Approximate values from a learned model for possibly hypothetical materials (not first-principles results):

tetragonal AlInAs₂(100) [zincblende (110)] with an α-Th(100) overlayer | ML-r2SCAN+rVV10 (remark: this method failed a lab check) | work of separation 2.07 J m⁻²
cubic BaF₂(111) with a tetragonal Nb₂₁S₈(110) overlayer | ML-r2SCAN+rVV10 (remark: this method failed a lab check) | work of separation 0.91 J m⁻²
cubic V₃Si(110) with an orthorhombic NiGe(101) overlayer | ML-r2SCAN+rVV10 (remark: this method failed a lab check) | work of separation 4.66 J m⁻²
rhombohedral CaUO₄(01-12) with a cubic Nb₃Pt(100) overlayer | ML-r2SCAN+rVV10 (remark: this method failed a lab check) | work of separation 2.57 J m⁻²
R-3m Ba3V2O8(0001) on P-3m1 CaMg2Sb2(0001) | ML-r2SCAN+rVV10 (remark: this method failed a lab check) | work of separation 0.72 J m⁻²
δ-ZnCl₂(110) with an orthorhombic BaB₂Se₆(001) overlayer | ML-r2SCAN+rVV10 (remark: this method failed a lab check) | work of separation 0.28 J m⁻²
I4/mmm In(101) on Pnma Sr2Ge(100) | ML-r2SCAN+rVV10 (remark: this method failed a lab check) | work of separation 1.17 J m⁻²
tetragonal YSi₂(001) with a monoclinic TiO(20-1) overlayer | ML-r2SCAN+rVV10 (remark: this method failed a lab check) | work of separation 2.22 J m⁻²
orthorhombic Sc₂S₃(001) with a hcp Tl(0001) overlayer, coincidence cell 2 | ML-r2SCAN+rVV10 (remark: this method failed a lab check) | work of separation 0.54 J m⁻²
Pm-3m ZrIr3(100) on Fm-3m Fe3Si(111), fit 2 | ML-r2SCAN+rVV10 (remark: this method failed a lab check) | work of separation 5.44 J m⁻²
monoclinic Nb₂O₅(001) with an orthorhombic AlGaN₂(010) [wurtzite (10-10)] overlayer, coincidence cell 2 | ML-r2SCAN+rVV10 (remark: this method failed a lab check) | work of separation 1.17 J m⁻²
rhombohedral RbLaO₂(10-14) with a trigonal La₂O₂Se(01-11) overlayer, coincidence cell 2 | ML-r2SCAN+rVV10 (remark: this method failed a lab check) | work of separation 0.71 J m⁻²
orthorhombic InGaN₂(100) [wurtzite (11-20)] with a bct Pa(110) overlayer | ML-r2SCAN+rVV10 (remark: this method failed a lab check) | work of separation 3.15 J m⁻²
cubic YSb(100) with a MAX-phase Ti₂AlN(10-10) overlayer | ML-r2SCAN+rVV10 (remark: this method failed a lab check) | work of separation 1.06 J m⁻²
orthorhombic FeSe₂(010) with a tetragonal AlGaAs₂(100) [zincblende (110)] overlayer | ML-r2SCAN+rVV10 (remark: this method failed a lab check) | work of separation 1.18 J m⁻²
orthorhombic BiInO₃(100) with a cubic TmAu(110) overlayer | ML-r2SCAN+rVV10 (remark: this method failed a lab check) | work of separation 3.04 J m⁻²
trigonal Ti₂O(01-11) with a hexagonal NiSb(10-10) overlayer | ML-r2SCAN+rVV10 (remark: this method failed a lab check) | work of separation 2.09 J m⁻²
rhombohedral Ba₃As₂O₈(01-15) with a tetragonal BiOI(001) overlayer | ML-r2SCAN+rVV10 (remark: this method failed a lab check) | work of separation 0.28 J m⁻²
tetragonal CdZnTe₂(112) [zincblende (110)] with a B1 KI(100) overlayer | ML-r2SCAN+rVV10 (remark: this method failed a lab check) | work of separation 0.21 J m⁻²
orthorhombic BaMgF₄(010) with a hexagonal Zr₅Si₃(0001) overlayer | ML-r2SCAN+rVV10 (remark: this method failed a lab check) | work of separation 0.88 J m⁻²
cubic YNiBi(110) with an orthorhombic CaH₂(001) overlayer | ML-r2SCAN+rVV10 (remark: this method failed a lab check) | work of separation 1.23 J m⁻²
orthorhombic BaH₂(100) with a rhombohedral Ba₃Nb₂O₈(0001) overlayer | ML-r2SCAN+rVV10 (remark: this method failed a lab check) | work of separation 0.61 J m⁻²
Ia-3 In2O3(110) on Fm-3m TiC(100) | ML-r2SCAN+rVV10 (remark: this method failed a lab check) | work of separation 1.74 J m⁻²
Fm-3m BaF2(111) on Fm-3m CdF2(111) | ML-r2SCAN+rVV10 (remark: this method failed a lab check) | work of separation 0.78 J m⁻²